Machine-learning estimates, not calculations

At the surrogate r²SCAN+rVV10 level, Pm-3m TbZn(110) on C2/c LuNbO4(010) (remark: this method failed a lab check: work of separation) shows an interfacial work of separation of 1.39 J m⁻².

At the surrogate r²SCAN+rVV10 level, WN(10-10) grown on SnNb2O6(100) (remark: this method failed a lab check: work of separation) shows an interfacial work of separation of 0.34 J m⁻².

According to surrogate r²SCAN+rVV10, Cu(001) on Zr-ended SrZrO3(101) (orthorhombic perovskite structure) (remark: this method failed a lab check: a work of adhesion's change between two substrates) has an interfacial work of separation of 1.32 J m⁻².

At the surrogate r²SCAN+rVV10 level, PbS(100) grown on SrZn2As2(10-11) shows an interfacial work of separation of 0.74 J m⁻².

According to surrogate r²SCAN+rVV10, Au(111) on ZrC(001) (rock salt structure) (remark: this method has passed no lab check, and failed one on pairs that react) has an interfacial work of separation of 1.99 J m⁻².

According to surrogate r²SCAN+rVV10, Cu3Sn(001) grown on SrNb2O6(101) (remark: this method failed a lab check: work of separation) has an interfacial work of separation of 0.76 J m⁻².

According to surrogate r²SCAN+rVV10, CuPd(110) on LaAlO3(11−20) (rhombohedral perovskite structure) (remark: this method failed a lab check: a work of adhesion's change between two substrates) has an interfacial work of separation of 1.41 J m⁻².

At the surrogate r²SCAN+rVV10 level, TiSb2(110) grown on Si2N2O(100) (remark: this method failed a lab check: work of separation) shows an interfacial work of separation of 2.61 J m⁻².

According to surrogate r²SCAN+rVV10, I-42m V3S(100) on Pa-3 RuTe2(100) (remark: this method failed a lab check: work of separation) has an interfacial work of separation of 2.27 J m⁻².

At the surrogate r²SCAN+rVV10 level, P63/mcm Ti5Si3(0001) on I4/mmm Pa(101) shows an interfacial work of separation of 3.41 J m⁻².

According to surrogate r²SCAN+rVV10, the Ag(001)/LaAlO3(11−20) interface (remark: this method failed a lab check: a work of adhesion's change between two substrates) has an interfacial work of separation of 0.81 J m⁻².

At the surrogate r²SCAN+rVV10 level, Po(100) grown on PdHg(110) shows an interfacial work of separation of 1.1 J m⁻².